| Crystal | Space group | Case | Functional | Remark | Result |
|---|---|---|---|---|---|
| Ta(110)/PbF₂(111) (fluorite structure) | - | - | ML-r2SCAN+rVV10 with HSE06 band edges | - | n-type barrier height 2.26 eV |
| TiC(100)–monolayer PbI₂ interface | - | - | ML-r2SCAN+rVV10 with HSE06 band edges | this method failed a lab check | n-type barrier height 0.29 eV |
| hexagonal InTi₄C₂Se | P6̄m2 | - | ML-DFT-r2SCAN | - | estimated energy gap 0.00 eV |
| W₃Ti on a ZrO₂ substrate | - | - | ML-DFT-r2SCAN | a learned potential made the glass; this method failed a lab check | effective work function (EWF) 3.91 eV |
| CaAl2Si2 | P-3m1 | (12-32) surface | ML-RPBE | - | RPBE adsorption energy of O -1.15 eV |
| HfZrCoSi2 | C2/m | (001) surface | ML-DFT-r2SCAN | - | E_vac − E_F 3.64 eV |
| tetragonal MnZn₃S₄ | I4̄2m | (102) surface, from the bulk band edges | ML-DFT-HSE06 | - | IP 6.67 eV |
| Pbcn Mo2C(010) on F-43m Li2AgSb(110) | - | - | ML-r2SCAN+rVV10 with HSE06 band edges | this method failed a lab check | n-type barrier height 0.84 eV |
| rhombohedral Ac₂MgGeO₆ | R32 | Be at an interstitial site (Beᵢ) | an ML model of the study of a defect (r2SCAN, against HSE06's band edges) | further charges may be stable | ΔE_f of the defect at midgap under optimal growth conditions for its formation 2.95 eV |
| trigonal BaAlIrO₆ | P312 | - | ML-DFT-r2SCAN | - | estimated energy gap 0.09 eV |
| zircon-type NbBO₄(110)/orthorhombic Ca₂SnO₄(010) interface | - | - | ML-r2SCAN+rVV10 with HSE06 band edges | - | ΔE_v (NbBO₄ relative to Ca₂SnO₄) -0.23 eV |
| monoclinic NaK₃Bi₂O₅ | Cm | - | ML-DFT-HSE06 | - | estimated energy gap 3.76 eV |
| orthorhombic La₂Ta₇Ti₇Ir₁₄C | Cmc2₁ | Ta and Ti on each other's sites, charge: 0 | ML-DFT-r2SCAN | - | formation energy of a close antisite pair -0.21 eV |
| orthorhombic Ba₂Al₄Ge₃S₁₂ | Pmc2₁ | - | ML-TASK | - | estimated energy gap 3.34 eV |
| ZnO(101̄0) covered by MoNi₄ | - | - | ML-r2SCAN with HSE06 band edges | this method failed a lab check | n-type barrier height 0.03 eV |
| tetragonal BeV₂O₄ | I4₁/a | neutral vanadium monovacancy (v(V)), V-rich | ML-r2SCAN+U | - | formation energy 4.09 eV |
| tetragonal Be₂SnSiN₄ | I4̄ | - | ML-DFT-r2SCAN | - | static dielectric constant ε_0 9.9 |
| tetragonal YSF (yttrium fluorosulfide) | P4/nmm | Cl at the S position (Cl(S)) | ML-DFT-HSE06 | further charges may be stable | charge-state transition level (0/+1) referenced to the VBM 2.26 eV |
| monoclinic LiHAs₂O₆ | P2₁/c | - | ML-DFT-r2SCAN | - | formation energy from the elements -1.44 eV atom⁻¹ |
| tetragonal ScNi₂Ge₂ | I4/mmm | neutral Ge monovacancy (V(Ge)), Ge-rich | ML-DFT-r2SCAN | - | formation energy 2.16 eV |
| trigonal SrGeIrO₆ | P312 | - | ML-r2SCAN and HSE06 | - | static dielectric constant ε_0 13.4 |
| a-Al₀.₉₅Mg₀.₀₃Nb₀.₀₂O₁.₅₀₅ | - | - | ML-r2SCAN+rVV10 | a learned potential made the glass | mass density 3.23 g/cm³ |
| diamond(111) covered by Ti₂AlN | - | - | ML-r2SCAN with HSE06 band edges | this method failed a lab check | n-type barrier height 4.24 eV |
| monoclinic Ir₄Si₅(001) on a chalcopyrite AgGaTe₂(110) substrate | - | - | ML-r2SCAN+rVV10 | this method failed a lab check | work of separation (WoS) 1.35 J/m^2 |